Task: estimate the ML-r²SCAN+rVV10 result for K8Tb4ZnCd3Bi4Sb4 (space group Cm, #8).
Answer: density-of-states mass of conduction electrons 0.7 m_e

Q: What does ML-r²SCAN+U+rVV10 give for Gd2CrBiCl12 (space group Cc, #9)?
A: The density-of-states mass of conduction electrons is 12 m_e.

Q: What does ML-r²SCAN give for K3(HSO4)(SO4) (space group P2_1/c, #14)?
A: The density-of-states mass of conduction electrons is 0.5 m_e.

Task: estimate the ML-r²SCAN+rVV10 result for Cs2VSe2S (space group C2/m, #12).
Answer: density-of-states mass of conduction electrons 4 m_e

Task: estimate the ML-r²SCAN+rVV10 result for C20H28Cu3S4O16 (space group P-1, #2).
Answer: density-of-states mass of conduction electrons 12 m_e

Task: estimate the ML-r²SCAN+U result for Ra2AlVO6 (space group I4/mmm, #139).
Answer: density-of-states mass of conduction electrons 4 m_e

Q: What does ML-r²SCAN+U+rVV10 give for MgF3 (space group P2/m, #10)?
A: The density-of-states mass of conduction electrons is 12 m_e.

Q: What does ML-r²SCAN+rVV10 give for Cs2VSeN2 (space group C2/m, #12)?
A: The density-of-states mass of conduction electrons is 2.7 m_e.

Q: What does ML-r²SCAN+rVV10 give for SeAt2 (space group P1)?
A: The density-of-states mass of conduction electrons is 1.2 m_e.

Task: estimate the ML-r²SCAN result for HgAl(SeCN)4 (space group I-4).
Answer: density-of-states mass of conduction electrons 4 m_e

Q: What does ML-r²SCAN give for KScH2As2O8 (space group C2/c, #15)?
A: The density-of-states mass of conduction electrons is 0.6 m_e.

Q: What does ML-r²SCAN+U give for NaCrF4 (space group Cmmm, #65)?
A: The density-of-states mass of conduction electrons is 3 m_e.

Q: What does ML-r²SCAN+rVV10 give for Sn2Cl2S6 (space group P2_1/c, #14)?
A: The density-of-states mass of conduction electrons is 1.9 m_e.

Q: What does ML-r²SCAN give for La3CrN5 (space group I4/mcm)?
A: The density-of-states mass of conduction electrons is 2.1 m_e.

Task: estimate the ML-r²SCAN+rVV10 result for C7H13N3 (space group P-1).
Answer: density-of-states mass of conduction electrons 3 m_e

Q: What does ML-r²SCAN give for BaNa2ZrCd3O7 (space group Cmcm, #63)?
A: The density-of-states mass of conduction electrons is 0.3 m_e.

Q: What does ML-r²SCAN give for AgRhS2 (space group R3m, #160)?
A: The density-of-states mass of conduction electrons is 1.0 m_e.

Task: estimate the ML-r²SCAN+U+rVV10 result for PbSn3Br8 (space group C2/m, #12).
Answer: density-of-states mass of conduction electrons 0.7 m_e

Q: What does ML-r²SCAN give for magnesium pyrovanadate (Mg2V2O7) (space group C2/m, #12)?
A: The density-of-states mass of conduction electrons is 6 m_e.

Task: estimate the ML-r²SCAN+rVV10 result for K2CdTe2 (space group Ibam, #72).
Answer: density-of-states mass of conduction electrons 0.26 m_e

Q: What does ML-r²SCAN+rVV10 give for C3H6AuITb2S (space group P2_1/c, #14)?
A: The density-of-states mass of conduction electrons is 2.1 m_e.

Q: What does ML-r²SCAN+rVV10 give for Ga4BiHO8 (space group C2/c)?
A: The density-of-states mass of conduction electrons is 0.6 m_e.

Task: estimate the ML-r²SCAN result for HfMnSi3N6 (space group P1).
Answer: density-of-states mass of conduction electrons 2.6 m_e

Task: estimate the ML-r²SCAN+U result for KFe2AsO6 (space group R3, #146).
Answer: density-of-states mass of conduction electrons 10 m_e